Machine-learning estimates for materials that may not exist.

| compound | space group | system | functional | adsorption energy of H2O by r2SCAN [eV] |
|---|---|---|---|---|
| La3Fe4Si4 | I-43m | (111) face | ML-r2SCAN | -0.9 |